Zr₂N (Fd-3m), Zr vacancy (V_Zr) diffusion, path: the easiest
functional: ML-r²SCAN on a learned potential's paths
migration energy: 2.18 eV

Zn₄Se₃S (P-43m), Zn vacancy (V_Zn) diffusion, ion charge: 2, path: the easiest
functional: ML-HSE06 on a learned potential's paths
migration energy: 1.13 eV

GaMg₂AgSe₄ (I-42m), Ag vacancy (V_Ag) diffusion, ion charge: 1, path: the easiest
functional: ML-r²SCAN on a learned potential's paths
migration energy: 1.23 eV

Cr₂O₇P (P1), interstitial O diffusion, ion charge: 2, path: the easiest
functional: ML-HSE06 on a learned potential's paths
migration energy: 0.91 eV

CuBa₂O₃ (Immm), Ba vacancy (V_Ba) diffusion, ion charge: 2, path: the easiest
functional: ML-HSE06 on a learned potential's paths
migration energy: 1.39 eV

RhYO₃ (Pnma), Rh vacancy (V_Rh) diffusion, ion charge: 1, path: the easiest
functional: ML-r²SCAN on a learned potential's paths
migration energy: 2.31 eV

Mn₂GeS₄ (Pnma), Mn vacancy (V_Mn) diffusion, ion charge: 2, path: the easiest
functional: ML-HSE06 on a learned potential's paths
migration energy: 0.78 eV

InAlSb₂ (I2₁2₁2₁), interstitial In diffusion, ion charge: 3, path: the easiest
functional: ML-r²SCAN on a learned potential's paths
migration energy: 0.59 eV

SrCoZn3 (P4/nmm), Sr migration by the vacancy mechanism, path: the easiest
functional: ML-r²SCAN on a learned potential's paths
migration energy: 0.87 eV

GeTa₂O₆ (Cc), Ta vacancy (V_Ta) diffusion, ion charge: 2, path: the easiest
functional: ML-r²SCAN on a learned potential's paths
migration energy: 2.99 eV

Cr₂Ti₄H (Fd-3m), interstitial H diffusion, path: the easiest
functional: ML-r²SCAN on a learned potential's paths
migration energy: 0.88 eV

TaMnBaN₃ (C2/c), Mn vacancy (V_Mn) diffusion, ion charge: 3, path: the easiest
functional: ML-r²SCAN on a learned potential's paths
migration energy: 1.92 eV